Machine-learning estimates, not calculations

Calculations on Pm-3m HoTl(111) on P-3m1 Pr2O2Se(0001) with surrogate r²SCAN+rVV10 (remark: this method failed a lab check: work of separation) yield a work of separation per unit area of 1.32 J/m².